Ca3SSrTe3 (space group P21/c) by ML-r2SCAN and r2SCAN+rVV10 → clamped-ion dielectric permittivity ε(∞) 5.58
LiCaSb (space group Pnma), (001) surface, from the bulk band edges by ML-HSE06 → E_vac − E_VBM 2.55 eV
CdFe2PtSiYb (space group Cc) by ML-r²SCAN → modulus of elasticity in shear 43.0 GPa
Ag3FO4Se (space group P-43m) by ML-HSE06 → clamped-ion dielectric permittivity ε(∞) 3.38
LaPd3 on top of c-BN (001) by ML-r²SCAN → areal energy density of the interface 3.73 J m-2
AuSe2 (space group R-3m) by ML-r2SCAN+rVV10 → intraband plasma frequency 3.08 eV
Hf4CuSi4 on top of Si (110) by ML-r2SCAN with HSE06 band edges (remark: this method failed a lab check) → n-type Schottky barrier 0.36 eV
amorphous Sb61Al39 oxynitride with 30% N by ML-r²SCAN (remark: a learned potential made the glass) → predicted electronic band gap taking tail states into account 2.16 eV
Al (111) coating on BaWO4 (001) (scheelite structure) by ML-r2SCAN+rVV10 (remark: this method failed a lab check) → interfacial work of separation 0.57 J m-2
amorphous W68Mo32 oxynitride with 15% N by ML-r²SCAN (remark: a learned potential made the glass) → static relative permittivity εr 13.1
UNi3 (space group P63/mmc), neutral Ni vacancy, Ni-rich by ML-r²SCAN → formation enthalpy 1.19 eV
Si5V4(001) surface (space group I4/m) by ML-RPBE → RPBE ΔE_ads(*N) -0.87 eV
Hf2LiNa3S6 (space group C2/m), Ni dopant on a S site by an ML model of the study of a defect (r2SCAN, against HSE06's band edges) (remark: further charges may be stable) → defect formation energy for a midgap Fermi level, minimized over the allowed atomic chemical potentials 1.97 eV
monolayer PdSe2 on Fe(100) by ML-r2SCAN+rVV10 → ideal work of separation (unrelaxed) 4.37 J m-2
Ge2NaSiTh3Tl2 (space group P-42m) by ML-r²SCAN → modulus of elasticity in shear 34.1 GPa
KNaNbNdO5 (space group P4/nmm) by ML-r²SCAN → static dielectric constant 12.7